## Si0.71875Ge0.28125/Si heterostructure, (001) orientation, at the in-plane lattice constant of Si0.375Ge0.625
ML-HSE06+SOC results
remark: this method failed a lab check
valence band offset of the first layer with respect to the second layer: 0.14 eV

## In0.875Al0.125As/Al0.75Ga0.25Sb heterostructure, (001) orientation, at the in-plane lattice constant of Al0.3125Ga0.6875Sb
ML-HSE06+SOC results
remark: this method failed a lab check
valence band offset of the first layer with respect to the second layer: -0.29 eV

## GaAs0.875P0.125/In0.6875Ga0.3125As0.125P0.875 heterostructure, (001) orientation, at the in-plane lattice constant of InP0.1875Sb0.8125
ML-HSE06+SOC results
remark: this method failed a lab check
valence band offset of the first layer with respect to the second layer: 0.35 eV

## GaP/In0.0625Al0.9375P on InP(001)
ML-HSE06+SOC results
remark: this method failed a lab check
valence band offset of the first layer with respect to the second layer: 0.54 eV

## Al0.5625Ga0.4375As/In0.4375Al0.5625As heterostructure, (001) orientation, at the in-plane lattice constant of GaAs
ML-HSE06+SOC results
remark: this method failed a lab check
valence band offset of the first layer with respect to the second layer: -0.15 eV

## Al0.5625Ga0.4375As/Al0.75Ga0.25As heterostructure, (001) orientation, at the in-plane lattice constant of GaAs
ML-HSE06+SOC results
remark: this method failed a lab check
valence band offset of the first layer with respect to the second layer: 0.11 eV

## In0.375Ga0.625As0.3125Sb0.6875/In0.0625Al0.625Ga0.3125Sb on GaSb(110)
ML-HSE06+SOC results
remark: this method failed a lab check
valence band offset of the first layer with respect to the second layer: 0.10 eV

## GaAs0.625Sb0.375/MgS0.875Te0.125 on GaAs(110)
ML-HSE06+SOC results
remark: this method failed a lab check
valence band offset of the first layer with respect to the second layer: 2.17 eV

## Si0.9375Sn0.0625/Si0.34375Ge0.65625 heterostructure, (001) orientation, at the in-plane lattice constant of Si0.75Ge0.25
ML-HSE06+SOC results
remark: this method failed a lab check
valence band offset of the first layer with respect to the second layer: -0.43 eV

## Hg0.125Zn0.875Se0.3125Te0.6875/In0.0625Ga0.9375As0.6875Sb0.3125 on GaAs0.375Sb0.625(110)
ML-HSE06+SOC results
remark: this method failed a lab check
valence band offset of the first layer with respect to the second layer: -0.45 eV

## Zn0.375Cd0.625Se/Al0.0625Ga0.9375As0.5625P0.4375 heterostructure, (001) orientation, at the in-plane lattice constant of GaP
ML-HSE06+SOC results
remark: this method failed a lab check
valence band offset of the first layer with respect to the second layer: -0.42 eV

## Hg0.5Mg0.5Te/Hg0.125Cd0.875Te heterostructure, (001) orientation, at the in-plane lattice constant of CdTe
ML-HSE06+SOC results
remark: this method failed a lab check
valence band offset of the first layer with respect to the second layer: -0.12 eV

## InAs/In0.25Al0.75P heterostructure, (001) orientation, at the in-plane lattice constant of InP
ML-HSE06+SOC results
remark: this method failed a lab check
valence band offset of the first layer with respect to the second layer: 0.69 eV

## Al0.8125Ga0.1875As0.875P0.125/AlP0.125Sb0.875 heterostructure, (001) orientation, at the in-plane lattice constant of AlAs0.125Sb0.875
ML-HSE06+SOC results
remark: this method failed a lab check
valence band offset of the first layer with respect to the second layer: -0.24 eV

## Zn0.4375Cd0.5625Se/Hg0.4375Zn0.25Cd0.125Mg0.1875Se heterostructure, (001) orientation, at the in-plane lattice constant of InP
ML-HSE06+SOC results
remark: this method failed a lab check
valence band offset of the first layer with respect to the second layer: -0.15 eV

## AlAs0.25P0.75/AlAs0.75P0.25 heterostructure, (001) orientation, at the in-plane lattice constant of GaAs
ML-HSE06+SOC results
remark: this method failed a lab check
valence band offset of the first layer with respect to the second layer: -0.16 eV

## Zn0.1875Mg0.8125S/ZnSe0.6875Te0.3125 heterostructure, (110) orientation, at the in-plane lattice constant of GaAs
ML-HSE06+SOC results
remark: this method failed a lab check
valence band offset of the first layer with respect to the second layer: -1.98 eV

## Al0.125Ga0.875As/In0.9375Ga0.0625P heterostructure, (001) orientation, at the in-plane lattice constant of ZnTe
ML-HSE06+SOC results
remark: this method failed a lab check
valence band offset of the first layer with respect to the second layer: 0.48 eV

## In0.9375Ga0.0625P/Al0.625Ga0.375As0.125Sb0.875 heterostructure, (001) orientation, at the in-plane lattice constant of GaAs0.5Sb0.5
ML-HSE06+SOC results
remark: this method failed a lab check
valence band offset of the first layer with respect to the second layer: -0.94 eV

## Zn0.1875Cd0.8125Te/CdTe heterostructure, (110) orientation, at the in-plane lattice constant of Hg0.625Zn0.375Te
ML-HSE06+SOC results
remark: this method failed a lab check
valence band offset of the first layer with respect to the second layer: -0.05 eV

## AlSb/In0.75Al0.25As heterostructure, (001) orientation, at the in-plane lattice constant of InP
ML-HSE06+SOC results
remark: this method failed a lab check
valence band offset of the first layer with respect to the second layer: 0.54 eV

## AlAs/In0.25Al0.75As0.75Sb0.25 heterostructure, (110) orientation, at the in-plane lattice constant of Hg0.3125Mg0.6875S
ML-HSE06+SOC results
remark: this method failed a lab check
valence band offset of the first layer with respect to the second layer: -0.64 eV

## In0.125Ga0.875As0.875P0.125/Al0.8125Ga0.1875As0.3125P0.6875 heterostructure, (110) orientation, at the in-plane lattice constant of Al0.75Ga0.25P
ML-HSE06+SOC results
remark: this method failed a lab check
valence band offset of the first layer with respect to the second layer: 0.98 eV

## Al0.9375Ga0.0625P0.75Sb0.25/In0.25Al0.75As heterostructure, (110) orientation, at the in-plane lattice constant of GaAs0.5625P0.4375
ML-HSE06+SOC results
remark: this method failed a lab check
valence band offset of the first layer with respect to the second layer: -0.06 eV

## MgS0.3125Se0.6875/InAs heterostructure, (001) orientation, at the in-plane lattice constant of InAs
ML-HSE06+SOC results
remark: this method failed a lab check
valence band offset of the first layer with respect to the second layer: -1.69 eV

## Ge0.875Sn0.125/Ge0.96875Sn0.03125 on Si0.75Ge0.25(001)
ML-HSE06+SOC results
remark: this method failed a lab check
valence band offset of the first layer with respect to the second layer: 0.19 eV

## In0.625Ga0.375P/Zn0.3125Cd0.625Mg0.0625S0.6875Se0.3125 on InP(001)
ML-HSE06+SOC results
remark: this method failed a lab check
valence band offset of the first layer with respect to the second layer: 0.80 eV

## In0.9375Ga0.0625As/AlAs0.375Sb0.625 heterostructure, (110) orientation, at the in-plane lattice constant of InP
ML-HSE06+SOC results
remark: this method failed a lab check
valence band offset of the first layer with respect to the second layer: 0.02 eV

## GaN/Cd0.0625Zn0.9375O heterostructure, (0001) orientation, at the in-plane lattice constant of ZnO
ML-HSE06+SOC results
remark: this method failed a lab check
valence band offset of the first layer with respect to the second layer: -0.06 eV

## Hg0.0625Cd0.9375S0.75Te0.25/InAs heterostructure, (001) orientation, at the in-plane lattice constant of InAs
ML-HSE06+SOC results
remark: this method failed a lab check
valence band offset of the first layer with respect to the second layer: -0.60 eV

## GaAs0.8125P0.1875/Hg0.1875Zn0.8125Se heterostructure, (001) orientation, at the in-plane lattice constant of Ge
ML-HSE06+SOC results
remark: this method failed a lab check
valence band offset of the first layer with respect to the second layer: 0.59 eV

## In0.3125Ga0.6875As0.375Sb0.625/Al0.4375Ga0.5625As0.125Sb0.875 heterostructure, (001) orientation, at the in-plane lattice constant of GaSb
ML-HSE06+SOC results
remark: this method failed a lab check
valence band offset of the first layer with respect to the second layer: 0.10 eV